Approximate values from a learned model for materials that may not exist:

Crystal	Symmetry	System	Theory	Valence band maximum below the vacuum level [eV]
MoTiFeO6	#102	(100) surface, from the bulk band edges	ML-DFT-HSE06	7.2
Mg(OH)At	P21/c	(20-1) surface, from the bulk band edges	ML-DFT-HSE06	6.1
Na2Ag2ZrS4	C2/m	(20-1) surface, from the bulk band edges	ML-DFT-r2SCAN	4.0
CaBF5	#15	(11-1) surface, from the bulk band edges	ML-r2SCAN+U	9.6